Estimates, from a fitted model

Each compound, then its ML-estimated bulk modulus [gigapascals]
yttrium nitride Y<sub>2</sub>N<sub>3</sub>: 141
CuTiCo: 156
lanthanum yttrium rhodium telluride La<sub>0.6</sub>Y<sub>0.4</sub>Rh<sub>4</sub>Te<sub>12</sub>: 77
YGe<sub>2</sub>Au<sub>2</sub>: 105
sodium strontium selenide Na<sub>6</sub>SrSe<sub>4</sub>: 29.5
silver hydride AgH: 55
sodium manganese arsenide NaMn<sub>2</sub>As<sub>2</sub>: 37.8
intermetallic BaCu<sub>2</sub>: 36.9
iron hydride FeH: 168
KCa2SbCo8O16: 147
zinc hydride ZnH<sub>2</sub>: 23.2
intermetallic Zr<sub>2</sub>Nb: 107
calcium titanium copper sulfide CaTi<sub>4</sub>Cu<sub>3</sub>S<sub>12</sub>: 92
intermetallic Yb<sub>0.92</sub>Ni<sub>0.08</sub>: 21.8
zinc zirconium platinum oxide Zn<sub>2</sub>ZrPtO<sub>6</sub>: 190
europium nickel palladium boride Eu<sub>0.97</sub>Ni<sub>0.03</sub>Pd<sub>3</sub>B<sub>0.32</sub>: 131